# Approximate values from a learned model

We ran ML-r2SCAN+rVV10 with HSE06 band edges on Fm-3m KCl(100) on F-43m ScAuSn(110), fit 2 and found that its CBO (KCl − ScAuSn) is 1.04 eV.
When cubic RbBr(110) on a cubic Ag₂O(100) substrate is calculated with ML-r2SCAN+rVV10 with HSE06 band edges, the CBO (RbBr − Ag₂O) is 2.26 eV.
When tetragonal BaCu₂O₂(100) on a monoclinic TaON(111) substrate is calculated with ML-r2SCAN+rVV10 with HSE06 band edges, the CBO (BaCu₂O₂ − TaON) is 0.84 eV.
We ran ML-r2SCAN+rVV10 with HSE06 band edges on stannite Cu₂CdGeTe₄(110) on a monoclinic As₂S₃(010) substrate and found that its CBO (Cu₂CdGeTe₄ − As₂S₃) is -0.74 eV.
When hexagonal MoS₂(0001) on a hexagonal CdS(101̄0) substrate is calculated with ML-r2SCAN+rVV10 with HSE06 band edges, the CBO (MoS₂ − CdS) is -0.03 eV.
When hexagonal BaAgSb(101̄2) on a rhombohedral KLaO₂(101̄4) substrate, lattice match 2 is calculated with ML-r2SCAN+rVV10 with HSE06 band edges, the CBO (BaAgSb − KLaO₂) is -1.89 eV.
We ran ML-r2SCAN+rVV10 with HSE06 band edges on monoclinic V₂O₅(001) on a trigonal Te(101̄0) substrate and found that its CBO (V₂O₅ − Te) is -0.29 eV.
When cubic GaP(100) on a pyroxene-type BiGaO₃(001) substrate is calculated with ML-r2SCAN+rVV10 with HSE06 band edges, the CBO (GaP − BiGaO₃) is 1.10 eV.